{"compound": "cobalt-zirconium-phosphorus glass (42 at.% Co, 30 at.% Zr and 28 at.% P)", "method": "ML-r²SCAN", "remark": "a learned potential made the glass", "density ρ [g/cm³]": 7.02}
{"compound": "tantalum-silicon-boron glass (49 at.% Ta, 32 at.% Si and 19 at.% B)", "method": "ML-r²SCAN", "remark": "a learned potential made the glass", "density ρ [g/cm³]": 11.51}
{"compound": "Al-B-Na-Ti-O glass (cation ratio Al:B:Na:Ti = 42:30:15:13)", "method": "ML-r2SCAN+rVV10", "remark": "a learned potential made the glass", "density ρ [g/cm³]": 2.64}
{"compound": "In-doped GeO2 glass (11 cation % In)", "method": "ML-r2SCAN+rVV10", "remark": "a learned potential made the glass", "density ρ [g/cm³]": 3.99}
{"compound": "amorphous Sc60Si40 oxide", "method": "ML-r2SCAN+rVV10", "remark": "a learned potential made the glass", "density ρ [g/cm³]": 3.20}
{"compound": "amorphous Hf51Y49 oxide", "method": "ML-r2SCAN+rVV10", "remark": "a learned potential made the glass", "density ρ [g/cm³]": 7.44}
{"compound": "Sr-Hf-Ta-O glass (cation ratio Sr:Hf:Ta = 67:23:10)", "method": "ML-r2SCAN+rVV10", "remark": "a learned potential made the glass", "density ρ [g/cm³]": 5.89}
{"compound": "Si29.6Ca6.5O60N3.8 glass", "method": "ML-r2SCAN+rVV10", "remark": "a learned potential made the glass", "density ρ [g/cm³]": 2.48}
{"compound": "amorphous Nb57Sb43 oxide", "method": "ML-r2SCAN+rVV10", "remark": "a learned potential made the glass", "density ρ [g/cm³]": 4.80}
{"compound": "amorphous Si54Mo26Al20 oxide", "method": "ML-r2SCAN+rVV10", "remark": "a learned potential made the glass", "density ρ [g/cm³]": 3.04}
{"compound": "amorphous Al68Mo27Hf5 oxide", "method": "ML-r2SCAN+rVV10", "remark": "a learned potential made the glass", "density ρ [g/cm³]": 4.44}
{"compound": "amorphous As5In3S92", "method": "ML-r2SCAN+rVV10", "remark": "a learned potential made the glass", "density ρ [g/cm³]": 2.25}
{"compound": "amorphous Si71In29 oxynitride with 9% N", "method": "ML-r2SCAN+rVV10", "remark": "a learned potential made the glass", "density ρ [g/cm³]": 3.59}
{"compound": "Hf-Zr-Ta-Sn-O glass (cation ratio Hf:Zr:Ta:Sn = 33:28:25:14)", "method": "ML-r2SCAN+rVV10", "remark": "a learned potential made the glass", "density ρ [g/cm³]": 7.58}
{"compound": "Hf-La-Si-O glass (cation ratio Hf:La:Si = 65:19:16)", "method": "ML-r2SCAN+rVV10", "remark": "a learned potential made the glass", "density ρ [g/cm³]": 7.69}
{"compound": "Si-doped MgO glass (10 cation % Si)", "method": "ML-r2SCAN+rVV10", "remark": "a learned potential made the glass", "density ρ [g/cm³]": 2.93}
{"compound": "Si-B-Ti-Ba-O glass (cation ratio Si:B:Ti:Ba = 65:16:10:9)", "method": "ML-r2SCAN+rVV10", "remark": "a learned potential made the glass", "density ρ [g/cm³]": 2.64}
{"compound": "amorphous Ti43Se27As30", "method": "ML-r2SCAN+rVV10", "remark": "a learned potential made the glass", "density ρ [g/cm³]": 4.84}
{"compound": "Si-La-Li-O glass (cation ratio Si:La:Li = 52:39:9)", "method": "ML-r2SCAN+rVV10", "remark": "a learned potential made the glass", "density ρ [g/cm³]": 4.26}
{"compound": "amorphous Nb80Hf20", "method": "ML-r²SCAN", "remark": "a learned potential made the glass", "density ρ [g/cm³]": 9.45}
{"compound": "amorphous Si47Hf32Cu21 oxide", "method": "ML-r2SCAN+rVV10", "remark": "a learned potential made the glass", "density ρ [g/cm³]": 5.10}
{"compound": "P-Sn-Hf-O glass (cation ratio P:Sn:Hf = 71:18:11)", "method": "ML-r2SCAN+rVV10", "remark": "a learned potential made the glass", "density ρ [g/cm³]": 3.67}
{"compound": "amorphous La41Ti30Zr18Zn11 oxide", "method": "ML-r2SCAN+rVV10", "remark": "a learned potential made the glass", "density ρ [g/cm³]": 5.47}
{"compound": "iron-boron-nitrogen glass (54 at.% Fe, 36 at.% B and 10 at.% N)", "method": "ML-r²SCAN", "remark": "a learned potential made the glass", "density ρ [g/cm³]": 6.61}
{"compound": "In-Hf-Ga-O glass (cation ratio In:Hf:Ga = 66:20:14)", "method": "ML-r2SCAN+rVV10", "remark": "a learned potential made the glass", "density ρ [g/cm³]": 7.24}
{"compound": "Si32.4Y9.1O18.7N39.8 glass", "method": "ML-r2SCAN+rVV10", "remark": "a learned potential made the glass", "density ρ [g/cm³]": 3.51}
{"compound": "Hf-Ba-Al-O glass (cation ratio Hf:Ba:Al = 71:17:12)", "method": "ML-r2SCAN+rVV10", "remark": "a learned potential made the glass", "density ρ [g/cm³]": 7.91}
{"compound": "Zr24.2Al16.2O33.4N26.2 glass", "method": "ML-r2SCAN+rVV10", "remark": "a learned potential made the glass", "density ρ [g/cm³]": 4.76}
{"compound": "arsenic-antimony-selenium glass (16 at.% As, 51 at.% Sb and 33 at.% Se)", "method": "ML-r2SCAN+rVV10", "remark": "a learned potential made the glass", "density ρ [g/cm³]": 5.58}
{"compound": "Si32.4B7.1O30.9N29.7 glass", "method": "ML-r2SCAN+rVV10", "remark": "a learned potential made the glass", "density ρ [g/cm³]": 2.56}
{"compound": "Ba-Zr-Ta-Al-O glass (cation ratio Ba:Zr:Ta:Al = 61:13:13:13)", "method": "ML-r2SCAN+rVV10", "remark": "a learned potential made the glass", "density ρ [g/cm³]": 5.53}
{"compound": "amorphous Sn63Al22Mg15 oxide", "method": "ML-r2SCAN+rVV10", "remark": "a learned potential made the glass", "density ρ [g/cm³]": 5.64}